Machine-learning estimates, not calculations

m-hafnium oxide, pair made of hafnium-site lanthanum and interstitial nitrogen by ML-estimated HSE (remark: shallow levels aren't counted) → (2+/3+) CTL above the VBM 0.31 eV
4H-silicon carbide, pair made of silicon-site lutetium and a vacant silicon site by ML-estimated HSE (remark: shallow levels aren't counted) → (1-/0) CTL above the VBM 1.26 eV